A fitted model's guesses for possibly hypothetical materials (not calculations).

According to an ML model of a dielectric-dependent hybrid with spin–orbit coupling, a β-Ga2O3/β-Ga0.5Al1.5O3 heterostructure, coherently strained to (−201)-oriented β-Al1.5Ga0.5O3 (remark: this method failed a lab check) has a valence-band edge of β-Ga2O3 above that of β-Al1.5Ga0.5O3 of 0.4 eV.